Surrogate-model predictions

SiC, Ru_Si–V_Si complex with charge +4, 3C / ML-estimated HSE06 / energy barrier for diffusion (excluding formation): 6.1 eV
Ga2O3 in C2/m, I migration by the interstitial mechanism, β-phase, charge +3 / estimated r2SCAN / energy barrier for diffusion (excluding formation): 0.96 eV
BeO in P63mc, Ru migration by the interstitial mechanism, wurtzite, charge +1 / ML-predicted HSE06 / kinetic barrier to long-range diffusion: 1.63 eV
tetragonal ZrO2, diffusing Ta interstitials in charge state +2 / ML-estimated HSE06 / migration enthalpy: 1.94 eV
CaF2 in Fm-3m, 0 state of Hf(Ca) diffusing via V(Ca), fluorite-type / surrogate r2SCAN / migration enthalpy: 2.86 eV
GaN, Cu_i carrying total charge +2, wurtzite / surrogate r2SCAN / diffusion barrier: 0.83 eV
ZnTe in F-43m, -1 state of Br interstitial, zinc-blende / estimated r2SCAN / migration energy: 0.97 eV
zircon, ZrSiO4, C interstitial in charge state +2 / surrogate r2SCAN / migration barrier: 1.56 eV